Estimates for ideal, clean interfaces

ζ-Fe2N-structured Mo2C(111) covered by La(111); ML-estimated r2SCAN+rVV10 (remark: this method has passed no lab check, and failed one on pairs that react); reversible work per unit area to separate the interface into two free surfaces: 3.05 J/m2
TaN(10-11) (P-6m2)/MoP2(111) junction; ML-estimated r2SCAN+rVV10; work per unit area to separate the interface into two free surfaces: 3.94 J/m2
WC(11-20)/Hf5Te4(110) junction; ML-estimated r2SCAN+rVV10; work per unit area to separate the interface into two free surfaces: 2.31 J/m2
PdGe(111)/TaB2(0001) junction; ML-estimated r2SCAN+rVV10; work per unit area to separate the interface into two free surfaces: 3.91 J/m2